Rough figures, taken from calculations and perturbed at random

approximate HSE run on monoclinic HfO2, substitutional aluminum impurity at the hafnium site next to a substitutional niobium impurity at the hafnium site finished: binding energy of the complex (energy released on pairing) for neutral pair from neutral constituents = 3.31 eV